Estimates from a network trained on simulations:

compound	functional	remark	Schottky barrier height for electrons [eV]
TiAlN2(001) [P4/mmm] [rock salt (100)] on BaZrO3(100) [Pm-3m], fit 4	ML-r2SCAN+rVV10 with HSE06 band edges	this method failed a lab check	0.2
Pd(110) [Fm-3m] on BP(111)B [F-43m]	ML-r2SCAN+rVV10 with HSE06 band edges	this method failed a lab check	1.3
LaPb3(110) [Pm-3m] on PbSe(100) [Fm-3m]	ML-r2SCAN+rVV10 with HSE06 band edges	this method failed a lab check	-0.5
LaSe(100) [Fm-3m] on Se(10-10) [P3121]	ML-r2SCAN+rVV10 with HSE06 band edges	this method failed a lab check	0.9
TaSe3(10-1) [P21/m] on SrS(100) [Fm-3m]	ML-r2SCAN+rVV10 with HSE06 band edges	this method failed a lab check	2.8
Ni3P(110) [I-4] on In2Ge2O7(010) [C2/m]	ML-r2SCAN+rVV10 with HSE06 band edges	this method failed a lab check	0.7
LaPd3(111) [Pm-3m] on CaMg2Sb2(0001) [P-3m1]	ML-r2SCAN+rVV10 with HSE06 band edges	this method failed a lab check	0.7
ZrNi3(0001) [P63/mmc] on In4Sn3O12(001) [P-1]	ML-r2SCAN+rVV10 with HSE06 band edges	this method failed a lab check	-0.5
ScAl3(100) [Pm-3m] on ZnCN2(110) [I-42d], fit 2	ML-r2SCAN+rVV10 with HSE06 band edges	this method failed a lab check	2.1
Cr3C(010) [Pnma] on BaPdS2(110) [Cmcm]	ML-r2SCAN+rVV10 with HSE06 band edges	this method failed a lab check	0.0
Sc2C(0001) [P-3m1] on Li2S(110) [Fm-3m], fit 2	ML-r2SCAN+rVV10 with HSE06 band edges	this method failed a lab check	0.5
TiAl3(112) [I4/mmm] on ZnO(11-20) [P63mc]	ML-r2SCAN+rVV10 with HSE06 band edges	this method failed a lab check	-0.1
NiMnSb(110) [F-43m] on As2S3(010) [P21/c]	ML-r2SCAN+rVV10 with HSE06 band edges	this method failed a lab check	1.4
ZrSi2(001) [Cmcm] on Ba2ZnN2(110) [I4/mmm], fit 4	ML-r2SCAN+rVV10 with HSE06 band edges	this method failed a lab check	-0.1
Ta2GaC(0001) [P63/mmc] on GeAsSe(001) [Pnna]	ML-r2SCAN+rVV10 with HSE06 band edges	this method failed a lab check	1.3
Pm-3m ThRh3(110) on I-42m Ag2BaGeS4(100)	ML-r2SCAN+rVV10 with HSE06 band edges	this method failed a lab check	1.1